Estimated by a model fitted to DFT

* C (space group Fd-3m), -1 state of vacancy-assisted I on C sites (with V_C), diamond-cubic: ML-r2SCAN migration barrier 9.94 eV
* fluorite CaF2, Mo on Ca's site next to interstitial F: ML-estimated HSE06 binding energy of the -1 complex 0.24 eV